Estimates for ideal, clean interfaces

| crystal | theory | remark | result |
|---|---|---|---|
| Ce (111)/Si2N2O (110) stack | ML-predicted r²SCAN+rVV10 | this method failed its lab check | separation work 2.62 J/m² |
| ZnIn2Se4 (100)/ZnSe (110) stack | ML-predicted r²SCAN+rVV10 | - | ideal work of separation (W_sep) 0.34 J/m² |
| LaRu2 (110)/Ti5Al2C3 (0001) stack | ML-predicted r²SCAN+rVV10 | - | ideal work of separation (W_sep) 4.18 J/m² |
| MoC (10-10)/PdSi (111) stack | ML-predicted r²SCAN+rVV10 | - | ideal work of separation (W_sep) 3.25 J/m² |
| IrSb3 (110)/Cu3VS4 (110) stack | ML-predicted r²SCAN+rVV10 | - | ideal work of separation (W_sep) 1.18 J/m² |
| Fm-3m ErSb(100) on Pm-3m VRh3(100) | ML-predicted r²SCAN+rVV10 | - | ideal work of separation (W_sep) 2.98 J/m² |
| MgS (100)/Cu2HgGeS4 (110) stack | ML-predicted r²SCAN+rVV10 | - | ideal work of separation (W_sep) 0.37 J/m² |
| Pnnm CrB4(001) on Cmcm BaPd(010) | ML-predicted r²SCAN+rVV10 | - | ideal work of separation (W_sep) 1.76 J/m² |
| PdSi (111)/Hf (0001) stack | ML-predicted r²SCAN+rVV10 | - | ideal work of separation (W_sep) 4.06 J/m² |
| MgTa2O6 (100)/NaF (100) stack | ML-predicted r²SCAN+rVV10 | - | ideal work of separation (W_sep) 0.29 J/m² |
| TaC (100)/Li3As (0001) stack | ML-predicted r²SCAN+rVV10 | this method failed a lab check: work of separation | ideal work of separation (W_sep) 0.88 J/m² |
| CoSi (111)/Zr (10-11) stack | ML-predicted r²SCAN+rVV10 | - | ideal work of separation (W_sep) 4.65 J/m² |